Mg3Sc3Ir4RhCl3 (P-3m1) by ML-r2SCAN, quasi-harmonic to first order => mean linear thermal expansion at 300 K by r2SCAN 14.8 10⁻⁶/K
Cu(111)/ML BiOCl by ML-r2SCAN+rVV10 => unrelaxed work of separation 0.41 J/m²
Cu<sub>2</sub>CdSiTe<sub>4</sub>(110) [I-42m]/InP(110) [F-43m] heterostructure, lattice match 2 by ML-r2SCAN+rVV10 with HSE06 band edges => valence offset (film less substrate) 0.42 eV
triclinic C<sub>14</sub>Na<sub>11</sub>ClO<sub>2</sub> (No. 2) by ML-r2SCAN+rVV10 => energy of formation -0.39 eV per atom
glassy Co<sub>10</sub>Ag<sub>5</sub>Se<sub>85</sub> by ML-r2SCAN+rVV10 (remark: a learned potential made the glass) => Young's modulus 18.2 GPa
NbB on β-Ga<sub>2</sub>O<sub>3</sub>(010) by ML-r2SCAN with HSE06 band edges (remark: this method failed a lab check) => electron barrier 0.42 eV
monoclinic sodium cadmium phosphate (NaCdPO<sub>4</sub>) (No. 14), oxygen self-interstitial by ML-HSE06 (remark: further charges may be stable) => transition level above valence band (0/-1) 2.75 eV
TiTe on GaSb(001) by ML-r²SCAN => interface energy 0.37 J/m²
monoclinic Ho<sub>5</sub>AsS<sub>5</sub> (No. 12), (110) surface by ML-r²SCAN => work function 2.86 eV
monoclinic NaPaSi<sub>6</sub>Sb<sub>8</sub>Te<sub>3</sub> (No. 4), (001) surface by ML-r²SCAN => ionization potential 4.25 eV
crystalline WNiN<sub>2</sub> on top of a-ZrO<sub>2</sub> by ML-r²SCAN (remark: a learned potential made the glass; this method failed a lab check) => effective work function 4.10 eV
C4H12Cl4FeSb (P63mc) by ML-r2SCAN+rVV10 => mean electron mass 25.2 electron masses